Rough figures, taken from calculations and perturbed at random

Formula, Symmetry, System, Theory, Remark, Result
α-Al2O3, -, N substituting for O next to N in place of one O atom, approximate HSE06, -, energy of the -1/-2 transition above the valence band top 4.18 eV
InGaZnO4, P2/m, "Sn_In-V_Ga complex, an ordered alloy", approximate HSE06, Sn_In–v_Ga(+2) can rearrange into a lower defect; the host may rearrange around Sn_In–v_Ga(+2); the host may rearrange around Sn_In–v_Ga(+1), thermodynamic +2/+1 level above the valence band 0.59 eV
zinc-blende GaP, -, missing P atom, approximate HSE06, v_P can rearrange into a lower defect, transition level above valence band (+1/-1) 1.09 eV
HfZrO4, Pc, "Ta on Hf's site next to interstitial O, an ordered alloy", approximate HSE06, the host may rearrange around Ta_Hf–O_i(-4); some electrons of Ta_Hf–O_i(-4) may be the host's own; the host may rearrange around Ta_Hf–O_i(-7); Ta_Hf–O_i(-7) may not be converged; some electrons of Ta_Hf–O_i(-7) may be the host's own, -4/-7 level relative to the VBM 5.55 eV
monoclinic HfO2, P21/c, Sr atom occupying a Hf site, approximate HSE06, the host may rearrange around Sr_Hf(+2); the host may rearrange around Sr_Hf(+1), transition level above valence band (+2/+1) 0.31 eV
ZB GaAs, -, gallium atom occupying an arsenic site next to zinc replacing a gallium atom, approximate HSE06, -, "0/-1 level, VBM-referenced 0.25 eV"
fluorite CaF2, -, nearest-neighbour configuration of one Y atom in place of a host Ca atom and interstitial H, approximate HSE06, the host may rearrange around Y_Ca–H_i(-1); the host may rearrange around Y_Ca–H_i(-2), thermodynamic charge transition level (-1/-2) from the valence band 9.41 eV
HfSiO4, I41/amd, P on the Si sublattice as a nearest neighbour of N substituting for O, approximate HSE06, -, ε(+2/+1) − E_V 1.5 eV
4H-SiC, -, N on C's site next to a vacancy of C, approximate HSE06, -, transition level above valence band (+1/0) 1.57 eV
wurtzite AlN, P63mc, missing nitrogen atom, approximate HSE06, -, transition level above valence band (+3/+2) 1.41 eV
monoclinic ZrO2, -, extra O atom between lattice sites and a single O interstitial side by side, approximate HSE06, O_i–O_i(0) is lower with its parts further apart, E(0/-2) − E_VBM 1.72 eV
tungstenite (WS2), P63/mmc, V_S vacancy, approximate HSE06, -, "0/-1 level, VBM-referenced 0.97 eV"